Estimates for ideal, clean interfaces

Calculations on a film of Fm3̄m Pt(111) on C2/c NdNbO₄(010) with surrogate r2SCAN+rVV10 (remark: this method failed a lab check: work of separation) yield a work of separation of 1.03 J/m².
Calculations on a film of Fm3̄m ScSe(100) on I4₁/a SrWO₄(001) with surrogate r2SCAN+rVV10 (remark: this method failed a lab check: work of separation) yield a work of separation of 1.11 J/m².
Calculations on Cmcm CaTi2O4(010) on Cmc21 MoP2(010) with surrogate r2SCAN+rVV10 yield a work of separation of 1.85 J/m².
With surrogate r2SCAN+rVV10, we obtain for a film of P6/mmm YCo₅(0001) on R3̄m GeSb₂Te₄(0001) (remark: this method failed a lab check: work of separation) a work of separation of 1.61 J/m².
With surrogate r2SCAN+rVV10, we obtain for a film of P6₃/mmc Ru(0001) on Pm3̄m ScPt₃(100) a work of separation of 4.33 J/m².
With surrogate r2SCAN+rVV10, we obtain for a film of Pnnm Pd₂B(101) on P4mm PbTiO₃(210) (remark: this method failed a lab check: work of separation) a work of separation of 1.19 J/m².
With surrogate r2SCAN+rVV10, we obtain for a film of Im3̄m Mo(110) on I4̄2m Zr₃GeO₈(001) (remark: this method failed a lab check: work of separation) a work of separation of 2.41 J/m².
With surrogate r2SCAN+rVV10, we obtain for a film of P4₂/mnm RuO₂(110) on I4̄2d CuPN₂(101) (remark: this method failed a lab check: work of separation) a work of separation of 1.22 J/m².
Calculations on a film of Pbcn W₂C(101) on P6₃/mmc Mg(0001) with surrogate r2SCAN+rVV10 yield a work of separation of 2.81 J/m².
With surrogate r2SCAN+rVV10, we obtain for a film of Cmcm SrSn(010) on P4₂/mnm TaO₂(101) a work of separation of 1.06 J/m².
With surrogate r2SCAN+rVV10, we obtain for a film of Cmcm TaB(010) on Pmn2₁ AgCd₂GaS₄(010) (remark: this method failed a lab check: work of separation) a work of separation of 2.49 J/m².
With surrogate r2SCAN+rVV10, we obtain for TiN(001) deposited on rutile-type ZnF₂(110) (remark: this method failed a lab check: a work of adhesion's change between two substrates) a work of separation of 1.05 J/m².
Calculations on a film of P6₃/mmc Na₃Sb(101̄0) on P3̄m1 HfS₂(0001) with surrogate r2SCAN+rVV10 yield a work of separation of 0.45 J/m².
With surrogate r2SCAN+rVV10, we obtain for a film of C2/c Ta₆S(100) on Pm3̄m TiRe(110) a work of separation of 4.45 J/m².
With surrogate r2SCAN+rVV10, we obtain for P6/mmm MgB2(10-10) on P42/mnm MgH2(100) (remark: this method failed a lab check: work of separation) a work of separation of 3.3 J/m².
Calculations on a film of Fm3̄m Au(111) on Pnma LaFeO₃(100) with surrogate r2SCAN+rVV10 (remark: this method failed a lab check: work of separation) yield a work of separation of 0.85 J/m².